# Neural-network predictions for materials that may not exist (not first-principles results)

Crystal, Symmetry, Theory, Density [g/cm³]
Sc2Ir4BiSb3, "P-4m2, No. 115", ML-DFT-r2SCAN, 11.6
Re3MoOs3Rh, "P1, No. 1", ML-DFT-r2SCAN, 18.6